According to ML-r²SCAN with HSE06 band edges, a Cl monovacancy (VCl) in Sr₂BaCl₆ (I4/mmm, no. 139) (remark: further charges may be stable) has an ε(0/-1) − E_v of 6.06 eV.

At the ML-DD-RSH-CAM level, S vacancy in MgAl2S4 (Fddd) (remark: further charges may be stable) shows an ε(0/-1) − E_v of 4.60 eV.

According to ML-HSE06, N on Te's site in Ge8Te7S (R3m) (remark: further charges may be stable) has an ε(0/-1) − E_v of 0.00 eV.

At the ML-DD-RSH-CAM level, interstitial As (Asᵢ) in LaAsO₄ (lanthanum arsenate) (I4₁/amd, no. 141) (remark: further charges may be stable) shows an ε(0/-1) − E_v of 5.90 eV.

According to ML-HSE06, Ir on Al's site in SrAl2O4 (P63) (remark: further charges may be stable) has an ε(0/-1) − E_v of 4.11 eV.

At the ML-r²SCAN with HSE06 band edges level, Sc-site Mg (MgSc) in WScN₃ (C2/c, no. 15) (remark: further charges may be stable) shows an ε(0/-1) − E_v of 0.31 eV.

At the ML-r²SCAN+rVV10 with HSE06 band edges level, Se-site Br (BrSe) in CsAsSe₂ (Pbca, no. 61) (remark: further charges may be stable) shows an ε(0/-1) − E_v of 1.18 eV.

At the ML-HSE06 level, Mg-site Li (LiMg) in Mg₂P₂O₇ (magnesium pyrophosphate) (C2/m, no. 12) (remark: further charges may be stable) shows an ε(0/-1) − E_v of 0.81 eV.

At the ML-HSE06 level, a Ni antisite on the Ta site (NiTa) in Ni₃Ta₂S₈ (Pbam, no. 55) (remark: further charges may be stable) shows an ε(0/-1) − E_v of 0.85 eV.

According to ML-HSE06, a Se monovacancy (VSe) in IrAsSe (Pca2₁, no. 29) (remark: further charges may be stable) has an ε(0/-1) − E_v of 1.50 eV.

At the ML-HSE06 level, In-site Mg (MgIn) in ordered AgIn₀.₅Ga₀.₅Te₂ (I4̄, no. 82) (remark: further charges may be stable) shows an ε(0/-1) − E_v of 0.04 eV.

At the ML-DD-RSH-CAM level, an interstitial H atom (Hᵢ) in CuLiO (I4/mmm, no. 139) (remark: further charges may be stable) shows an ε(0/-1) − E_v of 2.26 eV.

According to ML-r²SCAN with HSE06 band edges, a Bi monovacancy (VBi) in MoBiCsSe₅ (P3, no. 143) (remark: further charges may be stable) has an ε(0/-1) − E_v of 0.61 eV.

At the ML-r²SCAN with HSE06 band edges level, Mg-site Li (LiMg) in BaMg₃C₄O₁₂ (R32, no. 155) (remark: further charges may be stable) shows an ε(0/-1) − E_v of 1.81 eV.

According to ML-r²SCAN with HSE06 band edges, Ba-site K (KBa) in Al₂Ba₃N₄ (C2/c, no. 15) (remark: further charges may be stable) has an ε(0/-1) − E_v of 0.43 eV.

At the ML-HSE06 level, Cl on O's site in Hg3CrO6 (R3m) (remark: further charges may be stable) shows an ε(0/-1) − E_v of 2.16 eV.